Rough figures, taken from calculations and perturbed at random

HfO₂ [#14], gold interstitial migration, monoclinic, +3 charge state; approximate r²SCAN; migration barrier for 3D diffusion: 3.97 eV